Estimates, from a fitted model

# ML-estimated band gap [eV]
CsTlTe2 (cesium thallium telluride) | 0.83
LaBi4Cu2.85Cd0.15O12 [Im-3] | 1.10
Bi0.79Sb1.21Se2.73S0.27 | 0.94
In0.82Ga1.18HgSe4 (indium gallium mercury selenide) | 1.77
Sr0.2Ba0.8CrSIn | 0.60
ScSBr | 3.07
BaCd2As1.8O0.2 | 0.60
NaSnAsC3S11 | 2.70